A fitted model's guesses for known or invented materials (not first-principles results).

crystal, symmetry, system, functional, E_vac − E_VBM [eV]
HgAl₂Se₄(112), Pnma, from the bulk band edges, ML-DFT-r2SCAN, 6.40
CsAgF₆(102), P4₂/mcm, from the bulk band edges, ML-DFT-HSE06, 10.40
Li₂V₅Te₃F₂₄(120), Pm, from the bulk band edges, ML-r²SCAN+U, 6.57
Fe₁₇O₁₈(001), P1̄, from the bulk band edges, ML-r²SCAN+U, 4.38
Sr3Al3NbSi2S14, P321, "(10-10) surface, from the bulk band edges", ML-DFT-HSE06, 6.91
GeSeO₄(001), P1̄, from the bulk band edges, ML-DFT-HSE06, 7.66
Rb₄V₂O₇(101̄1), P3̄m1, from the bulk band edges, ML-DFT-r2SCAN, 5.03
As₂P₄S₁₃(001), P1̄, from the bulk band edges, ML-r²SCAN+rVV10, 6.27
β-zirconium nitride iodide(0001), -, from the bulk band edges, ML-DFT-HSE06, 5.50
MgSiP2, P21/c, "(010) surface, from the bulk band edges", ML-DFT-HSE06, 5.62
VO(AsO4), Pnma, "(201) surface, from the bulk band edges", ML-DFT-r2SCAN, 8.55
Cs₄OBr₂(101), I4/mmm, from the bulk band edges, ML-DFT-HSE06, 2.68